Surrogate-model predictions for materials that may not exist:

formula  symmetry  system  functional  remark  result
Ag5InSn  C2/c  -  ML-r²SCAN  -  heat of formation 0.0 eV/atom
cubic GaSb (110)/IrSn2 (010) (Pnnm)  -  -  ML-r2SCAN+rVV10  this method failed a lab check  work of separation 1.4 J m⁻²
AlAs  F-43m  (110) surface  an ML model of the study of adsorption in HSE06 (starting from r2SCAN's structures)  -  energy of hydrogen adsorption with the Heyd–Scuseria–Ernzerhof (HSE06) functional 0.8 eV
B13C60H27 glass (ρ = 2.536 g/cm³)  -  -  ML-r2SCAN+rVV10  a learned potential made the glass  Young's modulus of elasticity 399 GPa
Pt7Ni6Cr2Mn2  C2/c, no. 15  -  ML-r²SCAN  -  modulus of elasticity in shear 92 GPa
36.1Ta2O5·63.9SiO2 glass  -  -  ML-r²SCAN  a learned potential made the glass  estimated Eg (with band tails) 3.9 eV
Ga0.9375In0.0625N/Ga0.4375Al0.5625N heterojunction on a (10−10) AlN substrate  -  -  ML-HSE06 with spin–orbit coupling  this method failed a lab check  conduction-band edge of Al0.5625Ga0.4375N above that of In0.0625Ga0.9375N 0.8 eV
β-Ga1.5Al0.5O3/β-In0.25Al0.75GaO3 heterojunction on a (−201) β-In0.5Ga1.5O3 substrate  -  -  an ML model of a dielectric-dependent hybrid with spin–orbit coupling  this method failed a lab check  valence-band edge of β-Al0.5Ga1.5O3 above that of β-Al0.75In0.25GaO3 0.0 eV
rhombohedral Al2O3 (01-12)/tetragonal MoSi2 (001)  -  -  ML-r2SCAN+rVV10  this method failed a lab check  work of separation 1.6 J m⁻²
Er4Ru3Pt9  Pmma  -  ML-HSE06  4f levels left out  estimated bandgap 0.0 eV
Ru6CoCrAl2  P4/mmm, no. 123  -  ML-r²SCAN  -  plasma energy 4.1 eV
Ga2ZnCu5  Pmm2, no. 25  -  ML-r²SCAN  -  plasma energy 8.0 eV
55.9GeO2·21.7Al2O3·19.9SiO2·2.5Ga2O3 glass  -  -  ML-r2SCAN+rVV10  a learned potential made the glass  ΔEf -2.4 eV/atom
Be3Mg5Ge6Sb12P4  P-1, no. 2  -  ML-r²SCAN  -  lattice contribution to the thermal conductivity at room temperature (directional average, single isotope per element, r2SCAN + BTE) 7 W/mK
ordered Zn0.25Cd0.75Se(110)  Pmn21, no. 31  -  ML-r2SCAN+rVV10  -  surface energy per unit area 0.4 J m⁻²
Rh2HgTl3F11  Ima2, no. 46  -  ML-r²SCAN  -  lattice contribution to the thermal conductivity at room temperature (directional average, single isotope per element, r2SCAN + BTE) 0.5 W/mK
Ga4W2Ge  P4/mbm, no. 127  neutral Ge vacancy, Ge-rich regime  ML-r2SCAN+rVV10  -  formation energy 0.9 eV
P-3m1 Sc2C(01-11) on Fd-3m MgAl2O4(100)  -  -  ML-r2SCAN+rVV10 with HSE06 band edges  this method failed a lab check  electron Schottky barrier 2.2 eV
ordered AlAs0.5P0.5(110)  I-42d, no. 122  -  ML-r²SCAN  -  surface energy per unit area 0.9 J m⁻²
As38Sb10P9S43 glass  -  -  ML-r2SCAN+rVV10  a learned potential made the glass  material density 3.6 g/cm³
Ir (001)–MgF2 (101) (rutile structure) interface  -  -  ML-r2SCAN+rVV10 with HSE06 band edges  -  electron Schottky barrier 4.0 eV
ML HfSe2 on a Hf (0001) electrode  -  -  ML-r2SCAN+rVV10  -  unrelaxed work of separation W_sep 2.0 J m⁻²
In7Ge3(103)  P2/m, no. 10  -  ML-RPBE  -  E_ads(N) from RPBE 1.0 eV
ML SnO on a Rh (110) electrode  -  -  ML-r2SCAN+rVV10  -  unrelaxed work of separation W_sep 2.8 J m⁻²